A fitted model's guesses:

NbRuAuZn [I-4m2]
functional: ML-r²SCAN
optical dielectric constant (imaginary part, 633 nm): 32

HfNiSn2 [P4/mmm]
functional: ML-r²SCAN
optical dielectric constant (imaginary part, 633 nm): 22

Sn2AgPd3 [Fmmm]
functional: ML-r²SCAN
optical dielectric constant (imaginary part, 633 nm): 15

Ag2Au3Mg2 [C2/m]
functional: ML-r²SCAN
optical dielectric constant (imaginary part, 633 nm): 8